Surrogate-model predictions

estimated r²SCAN+rVV10 gives Hf$_5$Ge$_3$(10$\bar{1}$0) [P6$_3$/mcm] on a Zr$_5$Te$_4$(100) [I4/m] substrate an ideal work of separation (W$_{sep}$) of 1.73 J m-2.